Properties predicted by machine learning for materials that may not exist.

* Cu2SiTe3 (Cc, monoclinic), H(i): ML-DD-RSH-CAM (remark: further charges may be stable) (−/0) charge transition level above the VBM 0.13 eV
* single-layer ZrS3 supported on Os (0001): ML-r2SCAN+rVV10 unrelaxed separation energy per unit area 2.80 J m⁻²
* CaPtO3 (Pnma, orthorhombic), (001) slab: ML-r2SCAN E_surf 1.66 J m⁻²
* film of Zr2Ni (101) [I4/mcm] on BaSnO3 (110) [Pm-3m], coincidence cell 3: ML-r2SCAN+rVV10 with HSE06 band edges (remark: this method failed a lab check) n-type Schottky barrier -0.81 eV
* TlTaS3 (Pnma, orthorhombic), N(S): ML-HSE06 (remark: further charges may be stable) (−/0) charge transition level above the VBM 0.06 eV
* interface of SrHfO3 with BaxSr1−xZrO3 (x = 0.5), strained to Ba0.5Sr0.5ZrO3 (001): an ML model of a dielectric-dependent hybrid + spin-orbit coupling (remark: this method failed a lab check) VBO (SrHfO3 − Ba0.5Sr0.5ZrO3) -0.05 eV
* HfIn2Ga4Ge6Os (Imm2, orthorhombic), (101) slab: an ML model of the study of adsorption in HSE06 (starting from r2SCAN's structures) energy of adsorption of CO from the Heyd–Scuseria–Ernzerhof (HSE06) functional -1.59 eV
* SiO2-BaO-Al2O3 glass (molar ratio 56.5:34.8:8.7): ML-r2SCAN+rVV10 (remark: a learned potential made the glass) elastic modulus 58 GPa
* BaSrTi2S6 (P21/c, monoclinic): ML-rev-vdW-DF2 E_f -1.76 eV per atom
* interface of β-AlGaO3 with β-Al0.5In0.25Ga1.25O3, strained to β-AlIn0.25Ga0.75O3 (010): an ML model of a dielectric-dependent hybrid + spin-orbit coupling (remark: this method failed a lab check) CBO (β-Al0.5In0.25Ga1.25O3 − β-AlGaO3) -0.90 eV
* NiSb3O6 (P42): ML-HSE06 estimated band gap 2.69 eV
* Pd3Au (Pm-3m), (111) surface: an ML model of the study of adsorption in HSE06+D4 (starting from r2SCAN+rVV10's structures) adsorption energy ΔE_H calculated with HSE06+D4 -0.80 eV
* single-layer WSSe (S side down) supported on Zn (0001): ML-r2SCAN+rVV10 unrelaxed separation energy per unit area 0.45 J m⁻²
* Se63As17S14Ge6 glass: an ML model of a learned potential mass density (ρ) 3.85 g/cm³
* RbOH (P21/m, monoclinic): ML-r2SCAN and r2SCAN+rVV10 ε_∞ 2.41
* Ta6V3Ni3Bi2 (Imm2), (101) surface: ML-r2SCAN energy of hydrogen adsorption with the regularized-restored SCAN (r²SCAN) functional -1.15 eV
* CaTeO3 (P21), neutral Ca vacancy, Ca-rich: ML-r2SCAN defect formation energy 9.62 eV
* YAsO4 (I41/a, tetragonal): ML-r2SCAN static dielectric constant κ 12.1
* CsLa3TiNbO9 (P21/c, monoclinic): ML-r2SCAN effective mass of holes 10.9 m0
* Ba3ZnRuO6 (P21/m, monoclinic): ML-HSE06 estimated band gap 1.91 eV
* Tl3Ce2AcS6 (C2/m): ML-r2SCAN+rVV10 CBM effective mass 12.1 m0
* GeH5CN (C2, monoclinic): ML-r2SCAN+rVV10 CBM effective mass 0.74 m0
* Tm11S14 (P-1, triclinic): ML-r2SCAN plasma frequency ω_p 3.23 eV
* MgBe2SeS2 (Imm2, orthorhombic), (100) slab, from the bulk band edges: ML-HSE06 ionization energy 6.61 eV